| Compound | Symmetry | Case | Functional | Remark | Result |
|---|---|---|---|---|---|
| PdIn<sub>4</sub>Hf<sub>2</sub>La<sub>18</sub>Ca<sub>4</sub> | P4/mmm, no. 123 | - | ML-DFT (r2SCAN) | - | rigidity modulus 18.5 GPa |
| CaLuN | P4/nmm | - | ML-hybrid DFT (HSE06) | - | estimated band gap 0.00 eV |
| LiCsO | Pnma, no. 62 | - | ML-hybrid DFT (HSE06) | - | estimated band gap 3.75 eV |
| Ra<sub>7</sub>SnB<sub>6</sub>O<sub>18</sub> | R-3, no. 148 | 300 K | ML-DFT (r2SCAN) | - | lattice thermal conductivity κ<sub>pure</sub> of isotopically pure material 0.92 W/m·K |
| Mo<sub>2</sub>NiO<sub>7</sub> | P-42<sub>1</sub>c, no. 114 | - | ML-DFT (r2SCAN) | - | electronic contribution to the dielectric constant 4.16 |
| Ni<sub>2</sub>SrAs<sub>2</sub> | Pbam, no. 55 | point defect V<sub>Sr</sub><sup>0</sup>, Sr-rich | ML-DFT (r2SCAN) | - | energy of formation 3.40 eV |
| LaGaO<sub>3</sub> (100)–Sb (0001) interface | - | - | ML-r²SCAN+rVV10 with HSE06 band edges | - | n-type SBH 2.23 eV |
| Y<sub>4</sub>AlN<sub>3</sub> | P6<sub>3</sub>/mmc, no. 194 | - | ML-r²SCAN, quasi-harmonic to first order | - | α<sub>V</sub>/3 at 300 K (r2SCAN) 8.5 ×10⁻⁶ K⁻¹ |
| MgAg<sub>2</sub>I<sub>4</sub> | I-42m, no. 121 | - | ML-r²SCAN+rVV10 | - | m<sub>h</sub>* 1.40 mₑ |
| tetragonal FeNi (100)/tetragonal AlGaAs<sub>2</sub> (112) [zincblende (110)] interface | - | - | ML-r²SCAN+rVV10 | this method failed a lab check | work of separation 2.53 J/m^2 |
| Mo<sub>8</sub>Eu<sub>2</sub>As<sub>4</sub>P<sub>5</sub> | I4/mmm, no. 139 | - | ML-DFT (r2SCAN) | - | rigidity modulus 53 GPa |
| W<sub>4</sub>Nb<sub>3</sub>ZrMgLi<sub>3</sub>O<sub>24</sub> | P2, no. 3 | point defect V<sub>W</sub>, under the most favorable growth conditions for the defect | ML-r²SCAN with HSE06 band edges | further charges may be stable | formation energy (E<sub>F</sub> = E<sub>g</sub>/2) 6.54 eV |
| VZrMg<sub>2</sub>O<sub>6</sub> | P2<sub>1</sub>/m, no. 11 | - | ML-r²SCAN+U | - | m<sub>e</sub>* 2.29 mₑ |
| Na2AgPSe4 | I-4 | Se vacancy, in the growth that favours it most | ML-r²SCAN+rVV10 with HSE06 band edges | further charges may be stable | formation energy (E<sub>F</sub> = E<sub>g</sub>/2) 1.31 eV |
| CuPd(110) on TaN(110) (rock salt structure) | - | - | ML-r²SCAN+rVV10 | this method failed a lab check | work of separation 3.79 J/m^2 |
| TiTe<sub>2</sub> contact to GaTe monolayer | - | - | ML-r²SCAN+rVV10 with HSE06 band edges | this method failed a lab check | n-type SBH 1.33 eV |
| MoB contact to O-terminated diamond (111) | - | - | ML-r²SCAN with HSE06 band edges | this method failed a lab check | n-type SBH 3.36 eV |
| BaTeS3 | Pnma | S vacancy | ML-r²SCAN+rVV10 with HSE06 band edges | further charges may be stable | ε(+/0) − E<sub>v</sub> 0.88 eV |
| MoV<sub>2</sub>Ti<sub>4</sub> | R-3m, no. 166 | - | ML-DFT (r2SCAN) | - | plasma energy 2.58 eV |
| CaSrS<sub>2</sub> | Fm-3m, no. 225 | - | ML-r²SCAN+rVV10 | - | m<sub>h</sub>* 0.83 mₑ |
| Ca<sub>2</sub>N contact to α-In<sub>2</sub>Se<sub>3</sub> monolayer (tetrahedral In down) | - | - | ML-r²SCAN+rVV10 | - | W<sub>ad</sub> (unrelaxed) 3.06 J/m^2 |
| crystalline AuPt/Al<sub>2</sub>O<sub>3</sub> | - | - | ML-DFT (r2SCAN) | a learned potential made the glass | W<sub>sep</sub> (unrelaxed) 0.84 J/m^2 |
| La<sub>x</sub>Y<sub>1−x</sub>ScO<sub>3</sub> (x = 0.5)/Ba<sub>0.5</sub>Sr<sub>0.5</sub>Hf<sub>0.25</sub>Ti<sub>0.75</sub>O<sub>3</sub> grown on PbSnO<sub>3</sub>(001) | - | - | an ML model of a dielectric-dependent hybrid+SOC | this method failed a lab check | valence band discontinuity ΔE<sub>v</sub> (positive if higher in La<sub>0.5</sub>Y<sub>0.5</sub>ScO<sub>3</sub>) -0.23 eV |
| GaPO<sub>4</sub>/4H-SiC insulator-semiconductor interface | - | - | ML-r²SCAN with hybrid band edges | a learned potential made the glass; this method failed a lab check | conduction-edge offset (GaPO<sub>4</sub> relative to 4H-SiC) 1.90 eV |
| amorphous Si67P18Mg15 oxide | - | - | ML-r²SCAN+rVV10 | a learned potential made the glass | modulus of elasticity 65 GPa |
| SrSnO<sub>3</sub>/SrTiO<sub>3</sub> grown on BaTiO<sub>3</sub>(001) | - | - | an ML model of a dielectric-dependent hybrid+SOC | this method failed a lab check | valence band discontinuity ΔE<sub>v</sub> (positive if higher in SrSnO<sub>3</sub>) -1.02 eV |
| Au (100) contact to SnO monolayer | - | - | ML-r²SCAN+rVV10 with HSE06 band edges | this method failed a lab check | n-type SBH 1.57 eV |
| Be<sub>2</sub>Ge<sub>2</sub>As<sub>3</sub>P | C2, no. 5 | point defect H<sub>i</sub>, under the most favorable growth conditions for the defect | ML-r²SCAN with HSE06 band edges | further charges may be stable | formation energy (E<sub>F</sub> = E<sub>g</sub>/2) 2.03 eV |
| Bi<sub>3</sub>Ir/ZrO<sub>2</sub> | - | - | ML-DFT (r2SCAN) | a learned potential made the glass | W<sub>sep</sub> (unrelaxed) 0.13 J/m^2 |
| Na2W4O13 | P-1 | - | ML-r²SCAN+rVV10 | - | formation energy -2.34 eV/atom |
| Cr<sub>2</sub>SbO<sub>4</sub> | I4cm, no. 108 | - | ML-hybrid DFT (HSE06) | - | estimated band gap 0.94 eV |
| Mg | I4/mmm | dilute Te solute | ML-DFT (r2SCAN) | - | solution enthalpy referenced to the pure solute element -0.31 eV |